Na3Hg2IrO6 (space group #12) / ML-DFT-r2SCAN / distance to the next valence band of its spin: 0.258 eV
MgEr on CdS(0001) / ML-r²SCAN with HSE06 band edges (remark: this method failed a lab check; 4f levels left out) / hole barrier: 2.50 eV
Ac2ScGaO6 (space group R-3) / ML-DFT-r2SCAN / electron density of states mass: 2.53 m_e
Ni3Cr2O6 (space group #12) / ML-r²SCAN+U and HSE06 / highest polar longitudinal frequency: 679 cm-1
CuHg2GaS4 (space group #82) / ML-DFT-r2SCAN / hole polaron mass: 0.69 m_e
UZrO4 (space group #13) / ML-r²SCAN+U shifted to the HSE06 gap / efficiency of an ideal solar cell 0.5 μm thick by direct absorption: 11.0 %
Sr6Ca2SeS7 (space group #4) / ML-r²SCAN+rVV10 and r²SCAN / largest longitudinal d: 1.0 pC/N
SrAl2O4 (space group #14) / ML-DFT-r2SCAN / mean phonon frequency: 427 cm-1
Ca3LaFe2Pd7Pt4 (space group #156) / ML-DFT-r2SCAN / permittivity at 633 nm (ε1): -2.0
Ti2TlC (space group #194) / ML-DFT-r2SCAN / highest plasma frequency: 4.26 eV
Bi4Au3O12 (space group #204) / ML-DFT-r2SCAN / states at Fermi level with spin-orbit coupling: 0.191 per eV per atom
Sb2OSe2 (space group #36) / ML-r²SCAN+rVV10 / electron density of states mass: 0.49 m_e
Sr2YAl2P4 (space group #166) / ML-r²SCAN+rVV10 / reflectance (550 nm): 25.7 %
LaMgAuIn (space group #216) / ML-DFT-r2SCAN / wavelength (dip in reflectance): 478 nm
KAu(SO4)2 (space group C2/m) / ML-r²SCAN with spin–orbit coupling / conduction spin splitting: 0.0 meV
Pt6Cu5Ti (space group #65) / ML-DFT-r2SCAN / interband ε2 (1.25 eV): 32.5